A fitted model's guesses for possibly hypothetical materials (not simulated directly)

Calculations on Th2PtB3 in Fmmm with ML-r²SCAN yield a T_vis of a 10 nm film of 29.4 %. With ML-r²SCAN, we obtain for Mn2Co2NiRhPt2 in P-4m2 an interband ε2 at 0.5 eV of 49. Calculations on La3Fe3SiCo2 in P-62m with ML-r²SCAN yield a N(EF) including spin-orbit coupling of 0.620 per eV per atom. Calculations on a film of BaZrO3(100) on trigonal SiO2(01-11), fit 2 with ML-r2SCAN+rVV10 yield an interfacial dipole shift of -2.99 eV.